Estimated by a model fitted to DFT

crystal, theory, remark, result
cubic Tl2PtCl6(111) on trigonal SnSe2(0001), ML-r2SCAN+rVV10, -, work per unit area to separate the interface into two free surfaces 0.3 J m⁻²
tetragonal Ba2Nb5O9(001) on tetragonal Hf2Si(001), ML-r2SCAN+rVV10, -, work per unit area to separate the interface into two free surfaces 2.9 J m⁻²
Sn-ended Zr2SnC(0001) covered by Al(111), ML-r2SCAN+rVV10, "this method has passed no lab check, and failed one on pairs that react", reversible work per unit area to separate the interface into two free surfaces 1.8 J m⁻²
P42/mnm CoGa3(001) on Fm-3m Ca(100), ML-r2SCAN+rVV10, -, work per unit area to separate the interface into two free surfaces 2.1 J m⁻²